crystal	space group	case	theory	remark	ε(0/1−) − Ev [eV]
DyPtSb	F-43m	Bi on Sb's site	ML-r2SCAN with HSE06 band edges	further charges may be stable; 4f levels left out	0.74